Rough figures, taken from calculations and perturbed at random.

For the conduction band offset E_c(film) − E_c(substrate) of the Ba2NF (0001) (R-3m)/SrMg2N2 (0001) (P-3m1) interface, approximate r2SCAN+rVV10 with HSE06 band edges yields -1.0 eV.
The segregation energy per defect that approximate r2SCAN meta-GGA assigns to a Σ3(111) grain boundary in W with F at interstitial site 1 is about -2.95 eV.
The approximate r2SCAN meta-GGA number for the partitioning energy (bulk Al0.25Ga0.75N minus bulk GaN) of Zn_Al or Zn_Ga at the Al0.25Ga0.75N/GaN(0001) interface (2.85×10¹⁴ per cm²) is about 0.03 eV.
The approximate r2SCAN meta-GGA value of the association energy for C_O′′ + Li_i• -> (C_O-Li_i)′ (positive = bound) for the C_O–Li_i center in beta-Ga2O3 (#12) is about 1.60 eV.
The entry for largely disordered Ti3Sc on amorphous Al2O3 with 2 O/nm² between them (remark: a learned potential made the glass) records the approximate r2SCAN meta-GGA rigid work of separation as about 4.2 J/m^2.
For the C_O–W_Hf center in m-HfO2 (remark: C_O–W_Hf can rearrange into a lower defect), the trap level E_t − E_v (1−/2−) at the approximate HSE06 hybrid DFT level of theory is 4.77 eV.
The approximate r2SCAN meta-GGA value of the migration barrier in all three dimensions for vacancy-mediated Cl diffusion on the O sublattice in anatase TiO2 (3+ charge state) (remark: The r2SCAN search in 96 sites also met a path whose top is at only about 1.5 eV) is about 1.8 eV.
Result for the Al_Sc–Mg_Sc center in cubic Sc2O3 (#206) (remark: the host may rearrange around Al_Sc–Mg_Sc(+1); the host may rearrange around Mg_Sc(+1)), approximate PBE0 level, association energy for Al_Sc× + Mg_Sc• -> (Al_Sc-Mg_Sc)• (positive = bound): about 0.55 eV.
The approximate HSE06 hybrid DFT prediction for the metastable trap depth E_c − E_t (1−/2−) of the Sr_Hf–F_i center in monoclinic HfO2 (remark: Sr_Hf–F_i(-1) can rearrange into a lower defect; the host may rearrange around Sr_Hf–F_i(-1); Sr_Hf–F_i can rearrange into a lower defect) is 2.4 eV.
In approximate r2SCAN meta-GGA, the impurity segregation energy (interface minus bulk In0.5Ga0.5As) associated with Al_Ga or Al_In at the In0.5Ga0.5As/InP(001) interface (1.43×10¹⁴ per cm²) is about -0.19 eV.
Note on the N_O–N_O center in monoclinic HfO2 (remark: N_O–N_O(+6) may not be converged; the host may rearrange around N_O(+6); N_O(+6) may not be converged): association energy for Fermi level at the host's own trapped hole's level (positive = bound) with approximate HSE06 hybrid DFT is about -1.95 eV.
Evaluating the ΔE_c (barrier for electrons) for amorphous Zr0.9Er0.1O1.67N0.19 on GaN (remark: a learned potential made the glass; this method failed a lab check: barrier for electrons; 4f levels left out) with approximate r2SCAN with hybrid band edges gives about 1.4 eV.
If approximate r2SCAN (VASP, relaxed) is used for C for Si in plane 3 (site 1, with 4 Si as neighbours) at a contact of amorphous Ti0.50Si0.50 on Si, wide sample 10, the resulting change in electron barrier height (ΔΦ_B,n) is -0.05 eV.
We consider the V_O–H_i center in polar orthorhombic HfO2 (#29), for which the approximate PBE0 association energy for V_O•• + H_i• -> (V_O-H_i)••• (positive = bound) is about -0.03 eV.
Next is V3B2/InGaP2 (001) (remark: this method failed its lab check), where approximate r2SCAN with HSE06 band edges puts the electron injection barrier at about 0.33 eV.
In the case of the V_Ge–V_Si center in zinc-blende Si0.5Ge0.5 (an ordered alloy) (remark: v_Ge–v_Si(0) can rearrange into a lower defect; v_Ge–v_Si can rearrange into a lower defect), the trap level E_t − E_v (1+/0) from approximate HSE06 hybrid DFT is about 0.09 eV.
Result for the S_O–Zr_Hf center in m-HfO2, approximate r2SCAN meta-GGA level, trap level E_t − E_v (2+/0): 0.96 eV.
System: the C_N–Zr_Al center in wurtzite AlN (#186); functional: approximate HSE06 hybrid DFT; trap depth E_c − E_t (1+/0): 4.58 eV.
